Approximate values from a learned model for materials that may not exist

Within ML-r2SCAN+rVV10, amorphous Ti55Zr31Si14 oxynitride with 44% N (remark: a learned potential made the glass) is found to have a formation energy per atom (E_form) of -2.52 eV/atom.
BaCaBe4Sb4P4 (P1) was studied in ML-r2SCAN and r2SCAN+rVV10, where its electronic dielectric constant equals 11.8.
the HfSiS/1L-HfS₂ contact was studied in ML-r2SCAN+rVV10, where its work of separation without relaxation equals 0.26 J/m².
hexagonal Zn (0001)/monoclinic Nb₂O₅ (100) was studied in ML-r2SCAN+rVV10 with HSE06 band edges (remark: this method failed a lab check), where its n-type Schottky barrier height equals 0.15 eV.
Within ML-HSE06, non-crystalline Sb₅₄S₄₆ (remark: a learned potential made the glass) is found to have a predicted electronic gap not counting tail states of 1.72 eV.
Within ML-r2SCAN+rVV10, amorphous As19Ni22Se46S13 (remark: a learned potential made the glass) is found to have a Young modulus of 24.0 GPa.
Within ML-r²SCAN, tetragonal SbVO₅ (P4/n) (remark: without LO-TO splitting) is found to have an ω_max(Γ) of 969 cm-1.
The (100) facet of cubic Bi₂Sn₂O₇ (bismuth tin oxide) (Fd3̄m) (from the bulk band edges) was studied in ML-HSE06, where its ionisation energy equals 6.08 eV.